ML estimates for real and hypothetical materials (not simulated directly)

Q: What does ML-r²SCAN give for the BaVSe3 (10-12) surface [No. 194]?
A: The work function is 4.81 eV.

Q: What does ML-r²SCAN+rVV10 give for the LaRuSi (001) surface [No. 129]?
A: The work function is 2.39 eV.

Q: What does ML-r²SCAN give for the CaScAl4 (110) surface [No. 216]?
A: The work function is 3.88 eV.

Q: What does ML-r²SCAN give for the SrScO (130) surface [No. 63]?
A: The work function is 2.73 eV.

Q: What does ML-r²SCAN give for the MnCo3Ni16 (10-10) surface [No. 150]?
A: The work function is 4.65 eV.

Q: What does ML-r²SCAN give for the Sc2Zn3Cu (11-20) surface [No. 166]?
A: The work function is 4.06 eV.

Q: What does ML-r²SCAN give for the LaMn2B6 (101) surface [No. 71]?
A: The work function is 3.59 eV.

Q: What does ML-r²SCAN give for the (010) surface of Sc5O2N3 [Immm]?
A: The work function is 1.62 eV.

Task: estimate the ML-r²SCAN result for the Fe2BeAl3 (111) surface [No. 227].
Answer: work function 4.25 eV

Q: What does ML-r²SCAN give for the Ta3Ga8FeSi2C4 (10-10) surface [No. 189]?
A: The work function is 4.21 eV.

Task: estimate the ML-r²SCAN result for the (100) surface of IrSn3 [Cmce].
Answer: work function 4.42 eV

Q: What does ML-r²SCAN give for the La2Cd6In (001) surface [No. 63]?
A: The work function is 3.71 eV.